ML-DFT (r2SCAN) gives Al₂IrCr (Fm3̄m) a bandgap calculated with spin–orbit coupling (SOC) of 0.00 eV.

ML-DFT (r2SCAN) gives IrNaK₂F₆ (Fm3̄m) a band gap Eg neglecting spin-orbit coupling (r2SCAN) of 2.94 eV.

ML-r2SCAN+rVV10 gives Ca₈Na₇P₁₀ (Cc) (T = 300 K) a median speed of heat-carrying phonons of 3.09 km/s.

ML-r2SCAN+rVV10 shifted to the HSE06 gap predicts that C2H3KN10O3 (P21/c) has an Abbe number of 23.4.